# Approximate values from a learned model for possibly hypothetical materials (not calculations)

tetragonal Fe-Ni-Cu compound Fe₄Ni₃Cu (space group I4/mmm) | ML-optB86b-vdW | estimated energy band gap 0.0 eV
cubic scandium zirconium carbide ScZrC (space group F4̄3m), neutral carbon vacancy, under carbon-rich conditions | ML-r2SCAN meta-GGA | defect formation enthalpy ΔHf 2.7 eV